Estimates, from a fitted model

Columns: ML-estimated characteristic Debye temperature [kelvin]; ML-estimated Youngs modulus [GPa]; ML-estimated compression modulus [GPa]; ML-estimated thermal conductivity k [W/(m K)]
B0.9Si0.2Rh [P63/mmc, No. 194] 480 281 251 22.7
Zr4Ag2O 240 132 141 2.85
MnSi0.95Ge0.05 [P213, No. 198] 650 263 166 7.4
La3Mn6CrSi8 440 184 113 3.04
V5Fe3 510 241 206 18.3
Cr0.79Ru0.21 490 260 210 14.1
Ni1.1Ru0.9 480 318 250 52
Pr0.882Au0.098As0.81Te1.21 230 82 59 0.99
RbBaF3 240 44.8 38.0 1.89
Al0.12Si1.88Au 300 109 118 9.8
LaZrTa3B6C2 570 396 226 23.2
Fe0.85Co0.15 440 202 160 73
Fe2SnS4 300 75 59 2.05
BaRhSi3 350 131 85 18.2
Na0.2K0.8ZnF3 420 87 71 3.21
Tl0.96Bi0.04 83 18.2 33.2 24.0
Nd5ZnSn3 230 89 60 2.59
Ta0.12V0.88 340 110 163 21.9
Ho3Pt12Si7 270 173 194 9.0
PrCo6Ga6 390 193 139 14.1
AgGeNO 300 84 71 3.38
ScSi3Ru 480 191 146 12.7
CdNiSb2 240 91 81 28.9
Fe1.8Rh0.2P 450 218 177 2.64